Estimated by a model fitted to DFT

Calculations on the FeNi$_3$ (111)/V$_8$N (100) interface with estimated r²SCAN+rVV10 yield a work of interfacial separation of 5.6 J/m2.

With estimated r²SCAN+rVV10, we obtain for the Y$_2$C (0001)/Ta$_2$Ni (110) interface a work of interfacial separation of 3 J/m2.